Properties predicted by machine learning for possibly hypothetical materials (not simulated directly):

ML-HSE06 + spin-orbit coupling run on In0.9375Ga0.0625As0.9375Sb0.0625–AlxGa1−xSb (x = 0.0625) heterointerface on a (110) InAs substrate (remark: this method failed a lab check) finished: VBM of In0.9375Ga0.0625As0.9375Sb0.0625 relative to Al0.0625Ga0.9375Sb = -0.53 eV
ML-HSE06 + spin-orbit coupling run on InAs1−xPx (x = 0.5)–AlAs1−xSbx (x = 0.375) heterointerface on a (110) CdS0.5Se0.5 substrate (remark: this method failed a lab check) finished: VBM of InAs0.5P0.5 relative to AlAs0.625Sb0.375 = -0.18 eV
ML-HSE06 + spin-orbit coupling run on In0.125Ga0.875As0.125Sb0.875–GaP heterointerface on a (001) In0.625Al0.375As substrate (remark: this method failed a lab check) finished: VBM of In0.125Ga0.875As0.125Sb0.875 relative to GaP = 0.73 eV
ML-HSE06 + spin-orbit coupling run on Ge/Al0.5Ga0.5As on In0.25Ga0.75As(001) (remark: this method failed a lab check) finished: VBM of Ge relative to Al0.5Ga0.5As = 0.86 eV